ML estimates.

compound; symmetry; case; method; remark; result
a-H-Al (31 at.% Al, balance H, 1.848 g/cc); -; -; ML-DFT-r2SCAN; a learned potential made the glass; static dielectric constant 8
GdLaGaAlO6; P-1; (11-2) surface; ML-DFT-r2SCAN; -; surface energy 1.4 J/m2
amorphous aluminum tin indium oxide (Sn/(Al+Sn+In) = 0.36, In/(Al+Sn+In) = 0.07); -; -; ML-DFT-r2SCAN; a learned potential made the glass; static dielectric constant 12
InGaN2; Pna2_1, no. 33; nitrogen vacancy hopping, ion charge: -3, path: the easiest; ML-HSE06 on a learned potential's paths; -; migration barrier 1.8 eV
Be2ZnTe2S; I-42d, no. 122; lithium at the beryllium position (Li_{Be}), in the growth environment that most promotes this defect; ML-r²SCAN+rVV10 with HSE06 band edges; further charges may be stable; formation energy with Fermi level in mid gap -0.1 eV
Cs3Au2F; Cmcm, no. 63; -; ML-DFT-r2SCAN; -; static dielectric constant 9
CaZrSc2O6; I4mm, no. 107; fluorine at the oxygen position (F_{O}); an ML model of the study of a defect (r²SCAN, against HSE06's band edges, with one trapped carrier's self-interaction removed); further charges may be stable; defect's formation energy in mid-gap, under the growth that favours it -1.4 eV
copper(II) metavanadate; P-1, no. 2; copper–vanadium anti-site defect pair, charge: 0; ML-r²SCAN+U; -; energy to exchange two nearby atoms 2.4 eV
K2NpCl6; C2/m; -; ML-DFT-HSE06; -; predicted band gap 3.4 eV
Ga4SiSb2Te; I-4, no. 82; -; ML-DFT-r2SCAN; -; electronic permittivity by r2SCAN 14
Y3In4; Cmcm; (010) surface; ML-RPBE; -; adsorption energy of N by RPBE -1.0 eV
Sr2MgSbN; P2_1/m, no. 11; -; ML-DFT-HSE06; -; electronic permittivity 7.4
Hf3Au4Al2; C2/m; -; ML-DFT-r2SCAN; -; plasma frequency 4.0 eV
GeV2O6; C2/c; Ge vacancy, in the growth that favours it most; ML-r²SCAN with HSE06 band edges; further charges may be stable; formation energy with Fermi level in mid gap 2.9 eV
Sr2BAs2F; Pnma; (210) surface, from the bulk band edges; ML-DFT-HSE06; -; ionization energy 4.2 eV
KSiNH4F14; P1; (001) surface; ML-DFT-r2SCAN; -; surface energy 0.1 J/m2
Ag5InTe6; C2/m; (20-1) surface; ML-DFT-r2SCAN; -; surface energy 0.3 J/m2
amorphous Ag57Ba40B3 oxynitride with 35% N; -; -; ML-r²SCAN with HSE06's shift; "a learned potential made the glass; this method failed a lab check"; predicted Tauc gap 2.0 eV
a-S-As (14 at.% As, balance S); -; -; an ML model of a learned potential; -; density 2.3 g/cm³
ZnAlSbTe; Pmc2_1, no. 26; selenium at the antimony position (Se_{Sb}); ML-DFT-HSE06; further charges may be stable; transition level above valence band (+1/0) 1.8 eV
ScTaN2; P6_3/mmc, no. 194; -; ML-DFT-r2SCAN; -; predicted band gap 0.0 eV
K2PbNi(CO2)6; Fm-3, no. 202; -; ML-r²SCAN+U; without LO-TO splitting; highest zone-center phonon frequency 1654 cm-1
Hf in Ru at 500 K; -; -; ML-DFT-r2SCAN; -; free energy of segregation to grain boundaries -0.5 eV
RhIrSb6; Cmmm, no. 65; -; ML-DFT-HSE06; -; predicted band gap 0.0 eV